# Neural-network predictions for materials that may not exist (not first-principles results)

amorphous Sn<sub>51</sub>S<sub>49</sub> (at.%) was studied in ML-r2SCAN with HSE06's shift (remark: a learned potential made the glass; this method failed a lab check), where its predicted optical band gap (Tauc) equals 0.98 eV.

Within ML-HSE, La on Hg's site in MgHgSi2P4 in I-4 (remark: further charges may be stable) is found to have a (+/0) level relative to the valence band maximum of 2.03 eV.

Within ML-r2SCAN with HSE06 band edges, interstitial N in FeNO4 in P3121 (in the growth that favours it most) (remark: further charges may be stable) is found to have a midgap formation energy of 3.90 eV.

Within ML-r²SCAN, the (21-31) surface of ScRuNOF6 in R-3 is found to have a surface energy γ of 0.37 J m⁻².

a (100)-oriented Sr<sub>3</sub>Au<sub>4</sub> surface in Immm, no. 71 was studied in ML-r²SCAN, where its WF equals 3.00 eV.

the junction between GaAs<sub>1−x</sub>P<sub>x</sub> (x = 0.5) and Al<sub>x</sub>Ga<sub>1−x</sub>As (x = 0.9375), pseudomorphic on GaAs(001) was studied in ML-HSE06 + SOC (remark: this method failed a lab check), where its valence-band offset (first layer minus the second layer) equals 0.40 eV.

Within ML-r2SCAN+rVV10, hexagonal CdS(11-20) grown on cubic TmMg(110) (remark: this method failed a lab check) is found to have an interfacial work of separation of 2.14 J m⁻².

Within ML-r²SCAN, the (101) surface of BaCaZrTiN4 in P4mm is found to have a surface energy γ of 1.19 J m⁻².